# A fitted model's guesses for real and hypothetical materials (not simulated directly)

Sc6NiSe5 (C2/m) by ML-r2SCAN → bulk modulus 78 GPa
IrCoTi(21-30) slab (P6_3/mmc) by ML-r2SCAN → surface energy 2.54 J/m²